At the ML-r2SCAN level, W$_{2}$MgO$_{7}$ (P2$_{1}$/m) shows an electron effective mass along c of 2.6 m0.

According to ML-PBEsol+U, Ti3VO6 (R3) has a maximum longitudinal piezoelectric strain coefficient of 4 pC/N.